| Compound | Theory | Remark | Result |
|---|---|---|---|
| Si/InxAl1−xAs (x = 0.25) heterojunction grown on GaAs(001) | ML-HSE06 + spin-orbit coupling | this method failed a lab check | VBO (Si relative to In0.25Al0.75As) 0.18 eV |
| Si1−xGex (x = 0.53125)/Si1−xGex (x = 0.375) heterojunction grown on Si(001) | ML-HSE06 + spin-orbit coupling | this method failed a lab check | VBO (Si0.46875Ge0.53125 relative to Si0.625Ge0.375) 0.16 eV |
| GaAs1−xSbx (x = 0.4375)/AlAs1−xSbx (x = 0.25) heterojunction grown on Ge(110) | ML-HSE06 + spin-orbit coupling | this method failed a lab check | VBO (GaAs0.5625Sb0.4375 relative to AlAs0.75Sb0.25) 0.69 eV |
| In0.3125Ga0.6875As0.3125Sb0.6875/InAs on In0.875Al0.125As(001) | ML-HSE06 + spin-orbit coupling | this method failed a lab check | VBO (In0.3125Ga0.6875As0.3125Sb0.6875 relative to InAs) 0.51 eV |
| GaAs/In0.0625Al0.4375Ga0.5As0.3125P0.6875 heterojunction grown on GaAs(110) | ML-HSE06 + spin-orbit coupling | this method failed a lab check | VBO (GaAs relative to In0.0625Al0.4375Ga0.5As0.3125P0.6875) 0.48 eV |
| In0.1875Al0.6875Ga0.125N/AlxGa1−xN (x = 0.6875) heterojunction grown on GaN(10−10) | ML-HSE06 + spin-orbit coupling | this method failed a lab check | VBO (In0.1875Al0.6875Ga0.125N relative to Al0.6875Ga0.3125N) 0.08 eV |
| In0.1875Al0.0625Ga0.75Sb/In0.5Al0.5Sb on GaSb(001) | ML-HSE06 + spin-orbit coupling | this method failed a lab check | VBO (In0.1875Al0.0625Ga0.75Sb relative to In0.5Al0.5Sb) 0.11 eV |
| AlAs1−xSbx (x = 0.9375)/AlAs1−xSbx (x = 0.4375) heterojunction grown on InP(001) | ML-HSE06 + spin-orbit coupling | this method failed a lab check | VBO (AlAs0.0625Sb0.9375 relative to AlAs0.5625Sb0.4375) 0.50 eV |
| InxGa1−xN (x = 0.25)/AlxGa1−xN (x = 0.4375) heterojunction grown on GaN(0001) | ML-HSE06 + spin-orbit coupling | this method failed a lab check | VBO (In0.25Ga0.75N relative to Al0.4375Ga0.5625N) 0.58 eV |
| In0.4375Al0.375Ga0.1875As/In0.1875Al0.625Ga0.1875As0.6875Sb0.3125 on GaAs(001) | ML-HSE06 + spin-orbit coupling | this method failed a lab check | VBO (In0.4375Al0.375Ga0.1875As relative to In0.1875Al0.625Ga0.1875As0.6875Sb0.3125) -0.33 eV |
| In0.3125Al0.4375Ga0.25N/In0.375Al0.625N on AlN(0001) | ML-HSE06 + spin-orbit coupling | this method failed a lab check | VBO (In0.3125Al0.4375Ga0.25N relative to In0.375Al0.625N) 0.03 eV |
| In0.25Al0.75As0.375P0.625/Si0.90625Sn0.09375 on Ge(110) | ML-HSE06 + spin-orbit coupling | this method failed a lab check | VBO (In0.25Al0.75As0.375P0.625 relative to Si0.90625Sn0.09375) -0.73 eV |
| ZnxCd1−xSe (x = 0.3125)/In0.375Ga0.625As0.1875P0.8125 heterojunction grown on InP(110) | ML-HSE06 + spin-orbit coupling | this method failed a lab check | VBO (Zn0.3125Cd0.6875Se relative to In0.375Ga0.625As0.1875P0.8125) -0.59 eV |
| CdSe1−xTex (x = 0.125)/In0.0625Al0.4375Ga0.5As0.1875P0.8125 heterojunction grown on InAs(001) | ML-HSE06 + spin-orbit coupling | this method failed a lab check | VBO (CdSe0.875Te0.125 relative to In0.0625Al0.4375Ga0.5As0.1875P0.8125) -0.52 eV |
| GaAs1−xSbx (x = 0.3125)/InxAl1−xAs (x = 0.4375) heterojunction grown on In0.25Al0.75As(001) | ML-HSE06 + spin-orbit coupling | this method failed a lab check | VBO (GaAs0.6875Sb0.3125 relative to In0.4375Al0.5625As) 0.60 eV |
| In0.125Al0.5Ga0.375Sb/GaSb heterojunction grown on Al0.5Ga0.5Sb(001) | ML-HSE06 + spin-orbit coupling | this method failed a lab check | VBO (In0.125Al0.5Ga0.375Sb relative to GaSb) -0.20 eV |
| Si1−xGex (x = 0.9375)/CdS heterojunction grown on GaSb(001) | ML-HSE06 + spin-orbit coupling | this method failed a lab check | VBO (Si0.0625Ge0.9375 relative to CdS) 1.87 eV |
| Si0.28125Ge0.625Sn0.09375/Si1−xGex (x = 0.75) heterojunction grown on GaAs(001) | ML-HSE06 + spin-orbit coupling | this method failed a lab check | VBO (Si0.28125Ge0.625Sn0.09375 relative to Si0.25Ge0.75) 0.14 eV |
| ZnxMg1−xS (x = 0.0625)/AlAs1−xPx (x = 0.625) heterojunction grown on InP(001) | ML-HSE06 + spin-orbit coupling | this method failed a lab check | VBO (Zn0.0625Mg0.9375S relative to AlAs0.375P0.625) -1.77 eV |
| GaAs1−xSbx (x = 0.9375)/CdS1−xTex (x = 0.375) heterojunction grown on GaSb(110) | ML-HSE06 + spin-orbit coupling | this method failed a lab check | VBO (GaAs0.0625Sb0.9375 relative to CdS0.625Te0.375) 1.19 eV |
| AlP/InxAl1−xAs (x = 0.625) heterojunction grown on Hg0.4375Zn0.5625Te(001) | ML-HSE06 + spin-orbit coupling | this method failed a lab check | VBO (AlP relative to In0.625Al0.375As) -0.25 eV |
| AlAs1−xPx (x = 0.4375)/In0.5Ga0.5As0.5625P0.4375 heterojunction grown on In0.1875Al0.8125As(110) | ML-HSE06 + spin-orbit coupling | this method failed a lab check | VBO (AlAs0.5625P0.4375 relative to In0.5Ga0.5As0.5625P0.4375) -0.50 eV |
| In0.9375Ga0.0625As0.375P0.625/Zn0.4375Cd0.3125Mg0.25S0.125Se0.875 heterojunction grown on InP(001) | ML-HSE06 + spin-orbit coupling | this method failed a lab check | VBO (In0.9375Ga0.0625As0.375P0.625 relative to Zn0.4375Cd0.3125Mg0.25S0.125Se0.875) 0.84 eV |
| InP/In0.125Ga0.875As on AlAs0.6Sb0.4(001) | ML-HSE06 + spin-orbit coupling | this method failed a lab check | VBO (InP relative to In0.125Ga0.875As) -0.54 eV |
| ZnTe/Zn0.625Mg0.375S0.25Te0.75 heterojunction grown on ZnTe(001) | ML-HSE06 + spin-orbit coupling | this method failed a lab check | VBO (ZnTe relative to Zn0.625Mg0.375S0.25Te0.75) 0.39 eV |
| AlSb/Al0.875In0.125As0.0625Sb0.9375 heterojunction grown on InAs0.5Sb0.5(001) | ML-HSE06 + spin-orbit coupling | this method failed a lab check | VBO (AlSb relative to Al0.875In0.125As0.0625Sb0.9375) -0.03 eV |
| GaAs1−xPx (x = 0.1875)/In0.125Ga0.875As0.5P0.5 heterojunction grown on GaP(001) | ML-HSE06 + spin-orbit coupling | this method failed a lab check | VBO (GaAs0.8125P0.1875 relative to In0.125Ga0.875As0.5P0.5) 0.14 eV |
| Zn0.25Cd0.75Se/Al0.4375Ga0.5625As0.5Sb0.5 on InP(001) | ML-HSE06 + spin-orbit coupling | this method failed a lab check | VBO (Zn0.25Cd0.75Se relative to Al0.4375Ga0.5625As0.5Sb0.5) -1.05 eV |
| Al0.1875Ga0.8125As/Al0.5625Ga0.4375As0.375P0.625 on GaAs(001) | ML-HSE06 + spin-orbit coupling | this method failed a lab check | VBO (Al0.1875Ga0.8125As relative to Al0.5625Ga0.4375As0.375P0.625) 0.41 eV |
| Si1−xGex (x = 0.78125)/In0.4375Ga0.5625As0.8125P0.1875 heterojunction grown on Si0.75Ge0.25(001) | ML-HSE06 + spin-orbit coupling | this method failed a lab check | VBO (Si0.21875Ge0.78125 relative to In0.4375Ga0.5625As0.8125P0.1875) 0.26 eV |
| InxGa1−xP (x = 0.25)/Si1−xGex (x = 0.125) heterojunction grown on AlAs(001) | ML-HSE06 + spin-orbit coupling | this method failed a lab check | VBO (In0.25Ga0.75P relative to Si0.875Ge0.125) -0.31 eV |
| InAs1−xSbx (x = 0.125)/InxAl1−xAs (x = 0.5) heterojunction grown on InP(001) | ML-HSE06 + spin-orbit coupling | this method failed a lab check | VBO (InAs0.875Sb0.125 relative to In0.5Al0.5As) 0.60 eV |